Approximate values: calculated results with some random noise added.

The E_seg (from bulk Ge) obtained with approximate HSE06 for Zn substituting for Ge or Si at the interface between Si0.5Ge0.5 and the Ge(001) substrate (impurity sheet density 1.55×10¹⁴ cm⁻²) (remark: the alloy is an ordered stand-in) is 0.0 eV.
Approximate PBE0 predicts the (+5/+3) transition level above the valence band for a complex of N substituting for O and Ti substituting for Hf (NO–TiHf) in monoclinic HfO2 (remark: the host may rearrange around N_O–Ti_Hf(+5)) to be about 1.4 eV.
The (0/-2) transition level below the conduction band obtained with approximate HSE06 for a complex of B substituting for Ga and N substituting for As (BGa–NAs) in zinc-blende AsGa (remark: B_Ga–N_As(-2) has rearranged away from the named sites) is about 0.6 eV.
For the pairing energy for neutral defects (> 0 is attractive) for a complex of Ga substituting for Si and Sn substituting for Ge (GaSi–SnGe) in zinc-blende GeSi (ordered alloy phase) (remark: Sn_Ge(0) can rearrange into a lower defect), the approximate HSE06 value is -0.1 eV.
